Approximate values from a learned model for materials that may not exist (not first-principles results).

Crystal & Space group & System & Method & Remark & Result \\
\hline
Ag3Ba on amorphous ZrO2 with 4.5 O/nm² between them & - & - & ML-DFT (r2SCAN) & a learned potential made the glass; this method failed a lab check & effective work function (EWF) 4.02 eV \\
amorphous Si47W34N19 at 2.968 g/cm³ & - & - & ML-r2SCAN+rVV10 & a learned potential made the glass & energy of formation -0.02 eV/atom \\
GaN/In$_{0.125}$Al$_{0.5}$Ga$_{0.375}$N, strained to Al$_{0.1875}$Ga$_{0.8125}$N (10−10) & - & - & ML-HSE06+SOC & this method failed a lab check & hole barrier from GaN into In$_{0.125}$Al$_{0.5}$Ga$_{0.375}$N 0.20 eV \\
Mg1 Te2 Zn1 & No. 115 & Vac$_{\mathrm{Zn}}$ migration, ion charge: 2, path: the easiest & ML-HSE06 on a learned potential's paths & - & migration energy 1.06 eV \\
Ga21 In2 K1 Na8 Te39 & No. 14 & (10-1) surface & ML-RPBE & - & E$_{ad}$ of H using RPBE 0.36 eV \\
4H-SiC (000-1) with a Zr$_5$Te$_4$ overlayer & - & - & ML-r2SCAN with HSE06 band edges & this method failed a lab check & electron Schottky barrier 1.36 eV \\
amorphous Ta51Si36Y13 oxynitride with 29% N & - & - & ML-DFT (r2SCAN) & a learned potential made the glass & ΔE$_f$ -2.41 eV/atom \\
GaSb$_{0.5}$As$_{0.5}$/In$_{0.1875}$Al$_{0.1875}$Ga$_{0.625}$As, strained to Ge (110) & - & - & ML-HSE06+SOC & this method failed a lab check & hole barrier from GaAs$_{0.5}$Sb$_{0.5}$ into In$_{0.1875}$Al$_{0.1875}$Ga$_{0.625}$As 0.68 eV \\